Estimated by a model fitted to DFT

Calculations on the Be_Al-Y_Al complex in alpha-Al2O3 with estimated HSE06 yield a binding energy (positive if they attract) (between neutral defects) of 0.51 eV.

Calculations on a nearest-neighbor pair of an extra, interstitial F atom and a Zn atom occupying a Ga site in zinc-blende GaAs with surrogate HSE06 yield a binding energy (positive if they attract) (between neutral defects) of 0.77 eV.

With ML-HSE06, we obtain for a H_i interstitial beside interstitial copper in α-quartz SiO2 a binding energy for all-neutral constituents of 4.11 eV.

With estimated HSE06, we obtain for Al on La's site next to B on Al's site in rhombohedral perovskite LaAlO3 an energy lowering upon pairing, Al_La(+1) + B_Al(+1) → Al_La–B_Al(+2) of 0.53 eV.